These notes report only estimates from a machine-learned model of what the named methods would give, not calculations or measurements. Some random noise has been added.

In this work, the neutral-pair binding energy for Cl at an interstitial site adjacent to the Br-on-Ge substitution in germanium at the estimated HSE06 level is about 2.8 eV.
The value we adopt for the estimated HSE06 binding energy of a pair of adjacent defects in SiGe comprising W at a site normally held by Ge and Mn occupying one Ge site (remark: all defects neutral) is 0.35 eV.
With the estimated r2SCAN functional, the segregation energy (energy change on moving the dopant from inside the semiconductor to its most stable interface site) for the Zn/Si(001) heterointerface hosting one Pt atom in an interstitial position (remark: an idealized interface) works out to -2.52 eV.
The interfacial work of separation obtained with estimated r2SCAN+rVV10 for zircon-type YVO4(100) covered first with a sheet density of 5.6e14 Al atoms per cm² and then with Re(0001) (remark: this method failed a lab check: a work of adhesion's change between two substrates) is about 1.2 J/m².
The estimated HSE06 functional places the neutral-pair binding energy for the first-neighbour pair formed by Zn on the Al sublattice and one Pt atom in place of a host Al atom in LaAlO3 at 0.91 eV.
Estimated HSE06 puts the binding energy (neutral pair relative to its separate neutral parts, positive if bound) for Al at an interstitial site immediately neighbouring a single Mg atom replacing Si in Si (Fd-3m) at 2.2 eV.
When an extra Ni atom between lattice sites at the plane of contact between ZrW2 (relaxed from COD 1540828) and Si(110) (remark: an idealized interface) is treated with estimated r2SCAN, the best-site segregation energy (interface minus semiconductor interior) is about -1.50 eV.
